Machine-learning estimates, not calculations

Formula, Space group, System, Theory, Remark, Result
4H-SiC, "P6_3mc, hexagonal", pair made of a Ca atom occupying a Si lattice site and a Sc atom occupying a Si lattice site, surrogate HSE06, -, pairing energy for Ca(Si)⁻ + Sc(Si)⁻ ⇌ (Ca(Si)-Sc(Si))²⁻ (isolated defects minus complex) -0.31 eV
diamond cubic Si, -, pair made of interstitial Co and interstitial F, ML-estimated HSE06, -, pairing energy for neutral pair from neutral constituents (isolated defects minus complex) 1.57 eV
wurtzite AlN, P63mc, Mn on Al's site next to interstitial N, ML-estimated HSE06, -, pairing energy for Mn(Al)⁰ + N(i)⁺ ⇌ (Mn(Al)-N(i))⁺ (isolated defects minus complex) 1.1 eV
h-BN, -, pair made of an Al atom occupying a B lattice site and interstitial Ni, ML-HSE06, shallow levels aren't counted, (-/2-) defect level above the top of the valence band 5.29 eV
bixbyite In2O3, -, "interstitial Cl diffusion, 3+ charge state", ML-predicted r2SCAN, -, migration barrier 1.66 eV
monoclinic ZrO2, -, "interstitial N diffusion, 1+ charge state", ML-predicted r2SCAN, -, migration barrier 2.29 eV
ZnSe, F-43m, "Mo migration by the interstitial mechanism, zinc-blende, charge +3", ML-predicted r2SCAN, -, migration barrier 1.29 eV
zincblende InP, -, pair made of a Mg atom occupying an In lattice site and interstitial F, ML-predicted HSE06, shallow levels aren't counted, (0/2-) defect level above the top of the valence band 0.8 eV
WSe2, P63/mmc, "Be migration by the interstitial mechanism, bulk 2H, charge +2", ML-predicted r2SCAN, -, migration barrier 0.93 eV
cubic Sc2O3, "Ia-3, cubic", pair made of a Sb atom occupying a Sc lattice site and interstitial N, ML-predicted HSE06, -, pairing energy for neutral pair from neutral constituents (isolated defects minus complex) 1.75 eV
HfZrO4, Pc, "Ge on Hf's site next to Sr on Zr's site, an ordered alloy", ML-predicted HSE06, -, pairing energy for Ge(Hf)²⁻ + Sr(Zr)²⁻ ⇌ (Ge(Hf)-Sr(Zr))⁴⁻ (isolated defects minus complex) -0.27 eV
alpha-quartz GeO2, P3121, Ag on Ge's site next to a vacancy of O, surrogate HSE06, shallow levels aren't counted, (-/2-) defect level above the top of the valence band 3.99 eV
beta-Si3N4, -, pair made of an O atom occupying a N lattice site and a Ta atom occupying a Si lattice site, surrogate HSE06, shallow levels aren't counted, (2-/4-) defect level above the top of the valence band 5.63 eV
diamond-cubic Ge, -, "interstitial Ti diffusion, neutral charge state", surrogate HSE06, -, migration barrier 1.11 eV
sapphire (Al2O3), -, pair made of a Ga atom occupying an Al lattice site and interstitial Ni, ML-predicted HSE06, -, pairing energy for Ga(Al)⁰ + Ni(i)⁰ ⇌ (Ga(Al)-Ni(i))⁰ (isolated defects minus complex) 0.32 eV
wurtzite BeO, P63mc, Hf on Be's site next to interstitial H, estimated HSE06, -, pairing energy for Hf(Be)⁰ + H(i)⁻ ⇌ (Hf(Be)-H(i))⁻ (isolated defects minus complex) 1.38 eV